Machine-learning estimates, not calculations

[estimated r²SCAN+rVV10] Ba(110) on Ta-ended TaN(10−12) (tungsten carbide structure) (remark: this method has passed no lab check, and failed one on pairs that react): work of separation = 1.9 J/m²
[estimated r²SCAN+rVV10] PtSi (210) with a RuAl (110) overlayer (remark: this method has passed no lab check, and failed one on pairs that react): work of separation = 3.11 J/m²